Neural-network predictions for materials that may not exist (not simulated directly)

the MoSi2(110)–1L GaTe interface was studied in ML-r2SCAN+rVV10 with HSE06 band edges (remark: this method failed a lab check), where its n-type SBH equals 0.49 eV.

the Co(0001)–1L arsenene interface was studied in ML-r2SCAN+rVV10 with HSE06 band edges (remark: this method failed a lab check), where its n-type SBH equals 0.74 eV.

the AuAl2(111)–1L α-In2Se3 (tetrahedral In down) interface was studied in ML-r2SCAN+rVV10 with HSE06 band edges (remark: this method failed a lab check), where its n-type SBH equals 0.15 eV.

Within ML-r2SCAN+rVV10 with HSE06 band edges, the In(101)–1L WSe2 interface (remark: this method failed a lab check) is found to have an n-type SBH of 0.52 eV.

Within ML-r2SCAN+rVV10 with HSE06 band edges, the Cd(10-10)–1L BiOI interface (remark: this method failed a lab check) is found to have an n-type SBH of -0.42 eV.

Within ML-r2SCAN+rVV10 with HSE06 band edges, monolayer GaSe on PdTe2 (remark: this method failed a lab check) is found to have an n-type SBH of 1.32 eV.

Within ML-r2SCAN+rVV10 with HSE06 band edges, monolayer BiOBr on Os(0001) (remark: this method failed a lab check) is found to have an n-type SBH of -0.36 eV.

Within ML-r2SCAN+rVV10 with HSE06 band edges, the Pt(110)–1L arsenene interface (remark: this method failed a lab check) is found to have an n-type SBH of 0.88 eV.

the Cu(100)–1L MoSi2N4 interface was studied in ML-r2SCAN+rVV10 with HSE06 band edges (remark: this method failed a lab check), where its n-type SBH equals 0.13 eV.

Within ML-r2SCAN+rVV10 with HSE06 band edges, the Ni(100)–1L α-In2Se3 (tetrahedral In down) interface (remark: this method failed a lab check) is found to have an n-type SBH of 0.23 eV.

the Pt(100)–1L h-BN interface was studied in ML-r2SCAN+rVV10 with HSE06 band edges (remark: this method failed a lab check), where its n-type SBH equals 3.86 eV.

the Ag(100)–1L WSe2 interface was studied in ML-r2SCAN+rVV10 with HSE06 band edges (remark: this method failed a lab check), where its n-type SBH equals 0.59 eV.

Within ML-r2SCAN+rVV10 with HSE06 band edges, the Rh(111)–1L SnS interface (remark: this method failed a lab check) is found to have an n-type SBH of 0.78 eV.

monolayer GeS on HfTe2 was studied in ML-r2SCAN+rVV10 with HSE06 band edges (remark: this method failed a lab check), where its n-type SBH equals 1.72 eV.

monolayer WSSe (S side down) on Rh(111) was studied in ML-r2SCAN+rVV10 with HSE06 band edges (remark: this method failed a lab check), where its n-type SBH equals 0.80 eV.

monolayer ZrSe3 on 1T-TaS2 was studied in ML-r2SCAN+rVV10 with HSE06 band edges (remark: this method failed a lab check), where its n-type SBH equals 0.64 eV.

Within ML-r2SCAN+rVV10 with HSE06 band edges, the Sn(100)–1L SnSe interface (remark: this method failed a lab check) is found to have an n-type SBH of 0.72 eV.

monolayer PtTe2 on Re(0001) was studied in ML-r2SCAN+rVV10 with HSE06 band edges (remark: this method failed a lab check), where its n-type SBH equals 0.92 eV.

Within ML-r2SCAN+rVV10 with HSE06 band edges, the Sb(0001)–1L h-BN interface (remark: this method failed a lab check) is found to have an n-type SBH of 3.09 eV.

Within ML-r2SCAN+rVV10 with HSE06 band edges, monolayer h-BN on TiTe2 (remark: this method failed a lab check) is found to have an n-type SBH of 3.83 eV.

the MoSi2(110)–1L SnSe2 interface was studied in ML-r2SCAN+rVV10 with HSE06 band edges (remark: this method failed a lab check), where its n-type SBH equals 0.10 eV.

Within ML-r2SCAN+rVV10 with HSE06 band edges, monolayer h-BN on Ta(111) (remark: this method failed a lab check) is found to have an n-type SBH of 1.46 eV.

the NbN(100)–1L PtSe2 interface was studied in ML-r2SCAN+rVV10 with HSE06 band edges (remark: this method failed a lab check), where its n-type SBH equals 0.65 eV.

the TaC(100)–1L SnO interface was studied in ML-r2SCAN+rVV10 with HSE06 band edges (remark: this method failed a lab check), where its n-type SBH equals 1.30 eV.